The (32-51) surface of Pd12Au6Ge (R-3) was studied in ML-r²SCAN, where its work function equals 5.15 eV.
a rhombohedral ordered ScSe₀.₈Te₀.₂(011̄8) slab (#166) was studied in ML-r²SCAN, where its work function equals 3.07 eV.